Estimates for ideal, clean interfaces

[ML-r2SCAN+rVV10] ZrMo₂(111) (Fd3̄m) grown on Fe₄N(111) (Pm3̄m): W_sep = 5.17 J/m^2
[ML-r2SCAN+rVV10] Re(0001) (P6₃/mmc) grown on BeTe(100) (F4̄3m) (remark: this method failed a lab check: work of separation): W_sep = 1.89 J/m^2
[ML-r2SCAN+rVV10] Fm-3m YSb(100) on Fd-3m Pd13Te3(100): W_sep = 2.58 J/m^2
[ML-r2SCAN+rVV10] Ti₄O₅(101) (I4/m) grown on Ag₃AsS₄(010) (Pmn2₁) (remark: this method failed a lab check: work of separation): W_sep = 3.63 J/m^2
[ML-r2SCAN+rVV10] RuP₂(010) (Pnnm) grown on CsS(011) (Immm): W_sep = 0.36 J/m^2
[ML-r2SCAN+rVV10] Nb₃Pt(100) (Pm3̄n) grown on Ru₄Si₃(001) (Pnma): W_sep = 4.62 J/m^2
[ML-r2SCAN+rVV10] Sm(0001) (P6₃/mmc) grown on LaRh(111) (Cmcm): W_sep = 2.01 J/m^2
[ML-r2SCAN+rVV10] ZrRh₃(100) (Pm3̄m) grown on ZnFe₂O₄(100) (Fd3̄m) (remark: this method failed a lab check: work of separation): W_sep = 3.01 J/m^2
[ML-r2SCAN+rVV10] Pd(110) (Fm3̄m) grown on HfMo₂(110) (Fd3̄m): W_sep = 5.57 J/m^2
[ML-r2SCAN+rVV10] TiN(001) on NaF(001) (rock salt structure) (remark: this method failed a lab check: a work of adhesion's change between two substrates): W_sep = 0.4 J/m^2
[ML-r2SCAN+rVV10] NbN(101̄0) (P6̄m2) grown on TiIr₃(110) (Pm3̄m): W_sep = 3.06 J/m^2
[ML-r2SCAN+rVV10] Pm-3m HoRh(110) on Pnma TcP3(100) (remark: this method failed a lab check: work of separation): W_sep = 2.84 J/m^2
[ML-r2SCAN+rVV10] TiAl₃(101) (I4/mmm) grown on Cu₂MgSiS₄(010) (Pmn2₁) (remark: this method failed a lab check: work of separation): W_sep = 1.46 J/m^2
[ML-r2SCAN+rVV10] Fm-3m Co(111) on I4/mmm In(110): W_sep = 2.25 J/m^2
[ML-r2SCAN+rVV10] Pb(100) (Fm3̄m) grown on AlN(101̄0) (P6₃mc) (remark: this method failed a lab check: work of separation): W_sep = 0.97 J/m^2
[ML-r2SCAN+rVV10] BN(0001) (P6₃/mmc) grown on SrN₂O₆(111) (Pa3̄): W_sep = 0.27 J/m^2